Q: What does ML-DFT-PBEsol give for Ce$_4$Cu$_7$Si$_4$Ge (P2$_1$, #4)?
A: The bulk modulus B$_0$ is 106 GPa.

Q: What does ML-DFT-r2SCAN give for Ti$_3$NiAl$_2$N (Fd$\bar{3}$m, #227)?
A: The predicted energy gap is 0.00 eV.

Task: estimate the ML-DFT-r2SCAN result for CuAlSiO$_4$ (R3c, #161).
Answer: static ε$_r$ 4.39

Task: estimate the ML-DFT-r2SCAN result for ErIn(BO₃)₂ (R3̄).
Answer: bulk modulus B$_0$ 166 GPa

Q: What does ML-DFT-r2SCAN give for Ti$_9$W$_7$N$_{24}$(11$\bar{2}$0) (R$\bar{3}$, #148)?
A: The surface energy is 1.53 J/m².

Task: estimate the ML-r²SCAN+U result for VEuSrO₂Br₂ (I4mm).
Answer: electron effective mass 0.75 m_e

Q: What does ML-r²SCAN+rVV10 give for Pd(111) on a Sc-terminated ScB$_2$(0001) substrate (remark: this method failed a lab check)?
A: The separation work is 5.01 J/m².

Task: estimate the ML-DFT-r2SCAN result for the (010) surface of MoGe2 (Pnma).
Answer: surface energy 1.76 J/m²

Task: estimate the ML-DFT-HSE06 result for CsCeAuPt3 (Cmcm).
Answer: predicted energy gap 0.00 eV

Task: estimate the ML-DFT-r2SCAN result for LaRh$_9$Bi$_2$ (P4/mmm, #123).
Answer: intraband plasma frequency 3.35 eV

Q: What does ML-DFT-HSE06 give for amorphous As–Te–Se (20 at.% As, 17 at.% Te and 63 at.% Se) (remark: a learned potential made the glass)?
A: The predicted band gap (tail states excluded) is 1.81 eV.

Task: estimate the ML-DFT-r2SCAN result for La$_4$Al$_8$GaSn$_3$Au$_4$ (Imm2, #44).
Answer: intraband plasma frequency 3.26 eV